Surrogate-model predictions

Calculations on N on S's site next to Se on S's site in 2H-WS2 [P63/mmc] with ML-predicted HSE06 (remark: shallow levels aren't counted) yield a transition level above valence band (0/-1) of 0.16 eV.
With ML-predicted HSE06, we obtain for zinc on the aluminum site beside a C_O substitution in theta-Al2O3 (remark: shallow levels aren't counted) a transition level above valence band (+5/+4) of 0.29 eV.
Calculations on a vacancy left by a missing O atom and one Ba atom in place of a host Mg atom on neighbouring sites in rock-salt MgO with surrogate HSE06 (remark: shallow levels aren't counted) yield a +2/+1 level relative to the VBM of 2.93 eV.
Calculations on a P atom occupying a Zr site beside substitutional Ga on the Hf sublattice in Hf0.5Zr0.5O2 in hafnia's polar orthorhombic form, with Hf and Zr in alternate (001) planes with estimated HSE06 (remark: shallow levels aren't counted) yield a transition level above valence band (+1/0) of 0.84 eV.
Calculations on the 1NN complex of the Al_Hf substitutional defect with Na at an interstitial site in monoclinic HfO2 [P21/c] with ML-predicted HSE06 (remark: shallow levels aren't counted) yield a +1/0 ionization level above the VBM of 0.62 eV.
With ML-estimated HSE06, we obtain for Li on Al's site next to P on Al's site in wurtzite AlN (remark: shallow levels aren't counted) a ε(+1/0) above the valence band maximum of 0.96 eV.
Calculations on W at a Zr site beside B at a Zr site in monoclinic ZrO2 with surrogate HSE06 (remark: shallow levels aren't counted) yield an energy of the -2/-3 transition above the valence band top of 5.06 eV.
Calculations on a complex of Hf substituting for Ga and a C interstitial in β-Ga2O3 with surrogate HSE06 (remark: shallow levels aren't counted) yield a +2/+1 level relative to the VBM of 2.74 eV.
Calculations on Ag on Si's site next to Be on Si's site in ZrSiO4 [I41/amd] with ML-estimated HSE06 (remark: shallow levels aren't counted) yield an energy of the -3/-4 transition above the valence band top of 2.93 eV.
Calculations on As on Si's site next to Cl on Si's site in 4H-SiC [P63mc] with ML-estimated HSE06 (remark: shallow levels aren't counted) yield a transition level above valence band (+1/0) of 2.09 eV.
With ML-predicted HSE06, we obtain for Ag substituting for Mo paired with S substituting for Mo in bulk 2H-MoS2 (remark: shallow levels aren't counted) a E(-2/-3) − E_VBM of 1.37 eV.
With surrogate HSE06, we obtain for a single Zr atom replacing Ge and Te occupying one O site on neighbouring sites in quartz-type GeO2 (remark: shallow levels aren't counted) a +1/0 level, VBM-referenced of 2.2 eV.
With ML-estimated HSE06, we obtain for phosphorus in place of one silicon atom beside a Nb_Si substitution in beta-Si3N4 [P63/m] (remark: shallow levels aren't counted) a +1/0 level, VBM-referenced of 3.28 eV.
With ML-estimated HSE06, we obtain for the Sn_Ga-Zr_Ga complex in wurtzite GaN [P63mc] (remark: shallow levels aren't counted) a transition level above valence band (+1/0) of 3.16 eV.
Calculations on the Ag-on-Si substitution next to N at an interstitial site in diamond cubic Si [Fd-3m] with ML-estimated HSE06 (remark: shallow levels aren't counted) yield a (0/-1) level measured from the valence band maximum of 0.78 eV.
With ML-predicted HSE06, we obtain for substitutional Ti on the Zn site and substitutional Sr on the Zn site side by side in zinc-blende ZnTe (remark: shallow levels aren't counted) a transition level above valence band (+1/0) of 0.82 eV.
With ML-predicted HSE06, we obtain for the As_Se-B_W complex in bulk 2H-WSe2 (remark: shallow levels aren't counted) a transition level above valence band (-2/-3) of 1.23 eV.
With ML-HSE06, we obtain for the 1NN complex of substitutional Y on the Si site with Cu on the Si sublattice in Si2N2O [Cmc21] (remark: shallow levels aren't counted) a (0/-1) level measured from the valence band maximum of 1.23 eV.
Calculations on the Be_Ga-Na_Ga pair in In0.5Ga0.5As, with In and Ga in alternate (001) planes (the real alloy is mostly random) with ML-estimated HSE06 (remark: shallow levels aren't counted) yield a transition level above valence band (-2/-3) of 0.62 eV.
With ML-predicted HSE06, we obtain for C at a La site next to interstitial O in hexagonal La2O3 (remark: shallow levels aren't counted) a transition level above valence band (+2/+1) of 1.05 eV.
Calculations on F on O's site next to Hf on Sr's site in tetragonal SrTiO3 with ML-predicted HSE06 (remark: shallow levels aren't counted) yield an energy of the +3/+2 transition above the valence band top of 3.28 eV.
Calculations on an Ag atom occupying a Zn site next to a Sb atom occupying a Zn site in zinc-blende ZnS with ML-predicted HSE06 (remark: shallow levels aren't counted) yield a thermodynamic charge transition level (-1/-2) from the valence band of 3.01 eV.
Calculations on one P atom in place of a host O atom as a nearest neighbour of interstitial H in cubic Y2O3 [Ia-3] with ML-HSE06 (remark: shallow levels aren't counted) yield a transition level above valence band (0/-2) of 4.27 eV.
With estimated HSE06, we obtain for C on Si's site next to Re on Si's site in α-quartz SiO2 (remark: shallow levels aren't counted) an energy of the +1/0 transition above the valence band top of 4.2 eV.
Calculations on the Ga interstitial paired with a single C atom replacing As at nearest-neighbour distance in zinc-blende GaAs [F-43m] with ML-HSE06 (remark: shallow levels aren't counted) yield a (+2/0) level measured from the valence band maximum of 0.61 eV.
With ML-HSE06, we obtain for Ag on Sn's site next to K on Sn's site in litharge-type SnO (remark: shallow levels aren't counted) a ε(-1/-2) above the valence band maximum of 0.45 eV.
Calculations on an interstitial Cr atom as a nearest neighbour of the Ta_Ga substitutional defect in InGaZnO4 [P2/m] (an ordered alloy) with ML-predicted HSE06 (remark: shallow levels aren't counted) yield a +3/+2 level, VBM-referenced of 1.88 eV.
Calculations on the Be_Ga-Ca_Ga pair in zinc-blende GaSb with ML-estimated HSE06 (remark: shallow levels aren't counted) yield a transition level above valence band (-1/-2) of 0.18 eV.
Calculations on a nearest-neighbor pair of Si in place of one Al atom and Cu replacing an Al atom in zinc-blende AlAs with ML-predicted HSE06 (remark: shallow levels aren't counted) yield a ε(0/-1) − E_V of 0.67 eV.
With ML-estimated HSE06, we obtain for one Sc atom in place of a host Ca atom adjacent to Li at an interstitial site in fluorite CaF2 (remark: shallow levels aren't counted) an energy of the +1/0 transition above the valence band top of 7.75 eV.
Calculations on substitutional Sn on the Ge site paired with the Pd_Ge substitutional defect at nearest-neighbour distance in germanium with surrogate HSE06 (remark: shallow levels aren't counted) yield a transition level above valence band (+1/0) of 0.03 eV.
With estimated HSE06, we obtain for the P_In-Sn_In pair in bixbyite In2O3 (remark: shallow levels aren't counted) a ε(+3/+1) referenced to the valence band edge of 2.24 eV.